| Crystal | Space group | Case | Theory | Remark | Result |
|---|---|---|---|---|---|
| Ti<sub>2</sub>CCl<sub>2</sub>/monolayer Sb<sub>2</sub>Te<sub>3</sub> junction | - | - | ML-r²SCAN+rVV10 with HSE06 band edges | this method failed a lab check | electron injection barrier 0.23 eV |
| interface of Ge<sub>0.9375</sub>Sn<sub>0.0625</sub> with Si<sub>0.40625</sub>Ge<sub>0.59375</sub>, pseudomorphic on Si<sub>0.25</sub>Ge<sub>0.75</sub>(001) | - | - | ML-HSE06 with spin–orbit coupling | this method failed a lab check | valence band discontinuity ΔE<sub>v</sub> (positive if higher in Ge<sub>0.9375</sub>Sn<sub>0.0625</sub>) 0.50 eV |
| Na<sub>6</sub>HfCu<sub>2</sub>Se<sub>2</sub>S<sub>7</sub> | C2 | - | ML-DFT-r2SCAN | - | formation energy -1.04 eV per atom |
| a-Hf<sub>0.6</sub>Zr<sub>0.4</sub>O<sub>1.45</sub>N<sub>0.36</sub>/SiGe gate stack | - | - | ML-r²SCAN with hybrid band edges | a learned potential made the glass; this method failed a lab check | conduction band offset (Hf<sub>0.6</sub>Zr<sub>0.4</sub>O<sub>1.45</sub>N<sub>0.36</sub> relative to SiGe) 1.34 eV |
| Ag(111)/monolayer PtSe<sub>2</sub> junction | - | - | ML-r²SCAN+rVV10 | - | work of separation without relaxation 0.90 J/m^2 |
| CdS0.375Se0.625/GaAs0.875Sb0.125 on GaSb(001) | - | - | ML-HSE06 with spin–orbit coupling | this method failed a lab check | conduction band discontinuity ΔE<sub>c</sub> (positive if higher in GaAs<sub>0.875</sub>Sb<sub>0.125</sub>) -0.08 eV |
| Hf8Sc4Ni4Rh2C3 | Fd-3m | (111) surface | an ML model of the study of adsorption in HSE06+D4 (starting from r²SCAN's structures) | - | energy change on chlorine adsorption using the HSE06 hybrid functional with Grimme's D4 dispersion -3.34 eV |
| Lu<sub>3</sub>AsSeS(011) surface | Imm2 | - | ML-DFT-r2SCAN | - | specific surface energy 0.93 J/m^2 |
| Fm-3m Pt(100) on R-3m Bi2Te3(0001) | - | - | ML-r²SCAN+rVV10 with HSE06 band edges | this method failed a lab check | electron injection barrier -0.49 eV |
| film of tetragonal RbN<sub>3</sub>(100) on c-BN(100) | - | - | ML-r²SCAN+rVV10 with HSE06 band edges | - | valence band discontinuity ΔE<sub>v</sub> (positive if higher in RbN<sub>3</sub>) -1.04 eV |
| interface of K<sub>0.5</sub>Na<sub>0.5</sub>TaO<sub>3</sub> with PbZrO<sub>3</sub>, pseudomorphic on PrScO<sub>3</sub>(001) | - | - | an ML model of a dielectric-dependent hybrid with spin–orbit coupling | this method failed a lab check | conduction band discontinuity ΔE<sub>c</sub> (positive if higher in PbZrO<sub>3</sub>) 0.45 eV |
| amorphous SiO2/HfO2 with an oxide layer of Nb, at 3.6×10¹⁴ cations/cm² | - | - | ML-DFT-r2SCAN | a learned potential made the glass; this method failed a lab check; the HfO2 is largely crystalline | gate threshold voltage shift -0.238 V |
| Mg<sub>2</sub>SbSe<sub>3</sub>Br(10-10) surface | P-3m1 | - | ML-DFT-r2SCAN | - | ionization potential (IP) 5.49 eV |
| Ag3Sc3ZrS8 | R-3m | - | ML-DFT-r2SCAN | - | hole effective mass 0.58 m₀ |
| a-P<sub>0.8</sub>Y<sub>0.2</sub>O<sub>2.3</sub>/InGaAs<sub>2</sub> gate stack | - | - | ML-r²SCAN with hybrid band edges | a learned potential made the glass; this method failed a lab check | conduction band offset (P<sub>0.8</sub>Y<sub>0.2</sub>O<sub>2.3</sub> relative to InGaAs<sub>2</sub>) 4.94 eV |
| Mg<sub>3</sub>CN<sub>3</sub> | P6<sub>3</sub>/mmc | - | ML-DFT-HSE06 | - | electronic dielectric constant 3.96 |